Estimates from a network trained on simulations for known or invented materials (not first-principles results):

compound & space group & theory & predicted band-gap energy [eV] \\
\hline
Sr4Ca2SnPb2O12 & Imma & ML-DD-RSH-CAM with spin-orbit coupling & 4.08 \\
Cu22Cd14Zn8S9 & Amm2 & ML-HSE & 0.00 \\
CaBaGe2O6 & Pmn21 & ML-HSE & 2.85 \\
Pb2GeSe6 & Ibam & ML-HSE & 1.26 \\